Sc₂Au₅F₂₁ [P1̄, No. 2] | ML-r2SCAN | hole effective mass 17.7 mₑ
BiTcTiO₆ [P4₂nm, No. 102] | ML-r2SCAN+U | hole effective mass 2.00 mₑ